Formula & Symmetry & Case & Method & Remark & Result \\
\hline
Cu(111)/NbC(001) & - & - & ML-r²SCAN+rVV10 & this method failed a lab check & work of separation 2.38 J/m² \\
ScSi & Cmcm & (Si_Sc + Sc_Si) defect complex, charge: 0 & ML-r2SCAN & - & energy to exchange two nearby atoms 5.26 eV \\
Cu(100)/monolayer SnO contact & - & - & ML-r²SCAN+rVV10 with HSE06 band edges & this method failed a lab check & electron barrier 1.59 eV \\
interface of In0.875Al0.125P with In0.4375Al0.1875Ga0.375As0.375P0.625, pseudomorphic on InP(110) & - & - & ML-HSE06 + spin-orbit coupling & this method failed a lab check & hole barrier from the first layer into the second -0.25 eV \\